Estimated by a model fitted to DFT

* zinc-blende GaAs (F-43m), Be on Ga's site next to interstitial Mn: estimated HSE06 binding energy (positive if they attract) (Fermi level at mid-gap) 0.61 eV
* β-Si₃N₄ (P6₃/m, no. 176), (As_N + Hf_Si) complex: ML-HSE06 binding energy (positive if they attract) (As_N(+2) + Hf_Si(0) + h⁺ → As_N–Hf_Si(+3)) 1.3 eV
* baddeleyite-type HfO₂, (W_Hf + Liᵢ) complex: estimated HSE06 binding energy (positive if they attract) (W_Hf(0) + Li_i(+1) → W_Hf–Li_i(+1)) 0.15 eV
* A-type La₂O₃, (Cl_O + Ti_La) complex: ML-estimated HSE06 binding energy (positive if they attract) (Cl_O(+1) + Ti_La(0) → Cl_O–Ti_La(+1)) 0.69 eV
* corundum (Al₂O₃), (Se_O + Si_Al) complex: estimated HSE06 binding energy (positive if they attract) (Se_O(0) + Si_Al(-1) → Se_O–Si_Al(-1)) 1.05 eV
* zincite (ZnO), (As_O + Si_Zn) complex: estimated HSE06 binding energy (positive if they attract) (between neutral defects) 2.47 eV
* α-quartz SiO₂, (Cuᵢ + Naᵢ) complex: surrogate HSE06 binding energy (positive if they attract) (Cu_i(+1) + Na_i(+1) → Cu_i–Na_i(+2)) -0.97 eV
* monoclinic Ga₂O₃, (W_Ga + Oᵢ) complex: ML-HSE06 binding energy (positive if they attract) (W_Ga(0) + O_i(0) → W_Ga–O_i(0)) 2.03 eV
* HfZrO₄ (Pc, no. 7), (Ba_Zr + C_O) complex, ordered alloy: surrogate HSE06 binding energy (positive if they attract) (Ba_Zr(-2) + C_O(+6) → Ba_Zr–C_O(+4)) 3.37 eV
* wurtzite AlN, (Cl_N + Mnᵢ) complex: ML-HSE06 binding energy (positive if they attract) (Fermi level at mid-gap) -0.3 eV
* anatase (TiO₂), tantalum dopant on a titanium site paired with interstitial vanadium: surrogate HSE06 binding energy (positive if they attract) (Fermi level at mid-gap) -0.23 eV
* zincblende SiGe (F4̄3m, no. 216), (Niᵢ + Siᵢ) complex, ordered alloy: surrogate HSE06 binding energy (positive if they attract) (Ni_i(0) + Si_i(+1) → Ni_i–Si_i(+1)) 0.55 eV